formula, symmetry, functional, remark, top zone-centre optical mode [1/cm]
Na4Ga4Ge2Se2SO12, No. 43, ML-r2SCAN, without LO-TO splitting, 943
BaV2BiAsO10, No. 15, ML-r2SCAN, without LO-TO splitting, 937
NiIrSbO6, P42nm, ML-r2SCAN+U, without LO-TO splitting, 777
TiSb2O7, No. 9, ML-r2SCAN+U+rVV10, without LO-TO splitting, 871
PtTi2O5, No. 63, ML-r2SCAN+U, without LO-TO splitting, 785
KAgTe, No. 62, ML-r2SCAN, without LO-TO splitting, 150
Ba2ZrOSe3, No. 71, ML-r2SCAN, without LO-TO splitting, 440
Ba3LaNbIn2O10, No. 91, ML-r2SCAN, without LO-TO splitting, 785
BaCd2P2, No. 164, ML-r2SCAN+rVV10, without LO-TO splitting, 249
Ga2TeS2, Pcca, ML-r2SCAN+rVV10, without LO-TO splitting, 389
C20H25NO4, No. 1, ML-r2SCAN+rVV10, without LO-TO splitting, 3163
NiRh5S8, F-43m, ML-r2SCAN, without LO-TO splitting, 386
Na2MnF6, No. 147, ML-r2SCAN+U, without LO-TO splitting, 641
Bi2NiS4, C2/m, ML-r2SCAN, without LO-TO splitting, 309
Al(SeO3)F, No. 1, ML-r2SCAN, without LO-TO splitting, 876
Rb2PrCl5, No. 62, ML-r2SCAN+rVV10, without LO-TO splitting, 248
Ca2LuO3, Immm, ML-r2SCAN+U, without LO-TO splitting, 465
CsCoCl3·2H2O, No. 54, ML-r2SCAN+U, without LO-TO splitting, 3591
BaSrRhTaO6, No. 216, ML-PBE0, without LO-TO splitting, 870
Ti4GeC3 MAX phase, -, ML-r2SCAN, without LO-TO splitting, 690
Ca4Ti4O11, No. 1, ML-r2SCAN+U, without LO-TO splitting, 772
ZrAg3B9H7N13, No. 14, ML-r2SCAN, without LO-TO splitting, 3204
Sr3ZnNi9Pd3Pt48, No. 160, ML-r2SCAN, without LO-TO splitting, 258
MnSc2HfS6, No. 146, ML-r2SCAN, without LO-TO splitting, 356
C5H4N2O7U, No. 14, ML-r2SCAN0, without LO-TO splitting, 3534
Ca3Si2Ga6O16, No. 2, ML-r2SCAN, without LO-TO splitting, 1004
magnesium selenide, No. 166, ML-r2SCAN+rVV10, without LO-TO splitting, 327
Sr4MgCuS2O12, No. 15, ML-PBEsol+U, without LO-TO splitting, 979
SrPa2SiSe3S, No. 1, ML-r2SCAN+rVV10, without LO-TO splitting, 350
Ra2In2Bi2SbBrO10, No. 2, ML-r2SCAN+U, without LO-TO splitting, 693
Ba2Ca3Mg2, No. 65, ML-r2SCAN, without LO-TO splitting, 205
Fe2Se3, Imm2, ML-r2SCAN, without LO-TO splitting, 283